Machine-learning estimates for possibly hypothetical materials

Task: estimate the ML-r²SCAN result for AlAuLu (Pnma).
Answer: Debye temperature of the mean phonon frequency 282 K

Task: estimate the ML-r2SCAN+rVV10 result for TlPbBr3 (Pnma).
Answer: Debye temperature of the mean phonon frequency 137 K

Q: What does ML-r²SCAN give for CaYO4In (Pnma)?
A: The Debye temperature of the mean phonon frequency is 600 K.

Task: estimate the ML-r²SCAN result for BeHgSe2 (Cm).
Answer: Debye temperature of the mean phonon frequency 382 K